Compound, Space group, Case, Method, Remark, Transition level above valence band (+1/0) [eV]
La3O4Br, Cmcm, Pd on O's site, ML-r2SCAN with HSE06 band edges, further charges may be stable, 2.70